Predictions of a model fitted to DFT for real and hypothetical materials (not calculations)

- SrSi7P10 (P1), O on P's site, in the growth that favours it most: ML-r2SCAN with HSE06 band edges (remark: further charges may be stable) defect formation energy at mid-gap 0.49 eV
- K<sub>3</sub>Sb (Fm-3m), Sb monovacancy, in the growth that favours it most: ML-r2SCAN+rVV10 with HSE06 band edges (remark: further charges may be stable) defect formation energy at mid-gap 0.52 eV
- CuO<sub>4</sub>Zn<sub>3</sub> (Pmn2<sub>1</sub>), O interstitial, in the growth that favours it most: ML-r2SCAN with HSE06 band edges (remark: further charges may be stable) defect formation energy at mid-gap 2.48 eV
- SeZn (P3<sub>2</sub>21), Br replacing Se, in the growth that favours it most: ML-r2SCAN+rVV10 with HSE06 band edges (remark: further charges may be stable) defect formation energy at mid-gap 0.22 eV
- O<sub>5</sub>Sc<sub>2</sub>Sr<sub>2</sub> (Ima2), Na replacing Sr, in the growth that favours it most: ML-r2SCAN with HSE06 band edges (remark: further charges may be stable) defect formation energy at mid-gap -0.24 eV
- Ge<sub>3</sub>S<sub>4</sub>Sr (Pm), Ge monovacancy, in the growth that favours it most: ML-r2SCAN with HSE06 band edges (remark: further charges may be stable) defect formation energy at mid-gap 0.15 eV
- AsGePZn (I2<sub>1</sub>2<sub>1</sub>2<sub>1</sub>), P-on-As antisite defect, in the growth that favours it most: ML-r2SCAN with HSE06 band edges (remark: further charges may be stable) defect formation energy at mid-gap -0.03 eV
- ScAlCO (P63mc), N on O's site, in the growth that favours it most: ML-r2SCAN with HSE06 band edges (remark: further charges may be stable) defect formation energy at mid-gap 0.74 eV